Pnma Sr2Ge(001) on 4H SiC(11-20); ML-r²SCAN+rVV10 with HSE06 band edges; VBO (film − the substrate): 1.41 eV